Surrogate-model predictions

formula; method; remark; work of separation [J/m²]
SrO (100) (Fm-3m)/Sr2Si (001) (Pnma) interface; ML-predicted r²SCAN+rVV10; -; 0.61
V(110) on SiO2(100) (rutile structure); ML-predicted r²SCAN+rVV10; this method failed a lab check: a work of adhesion's change between two substrates; 1.69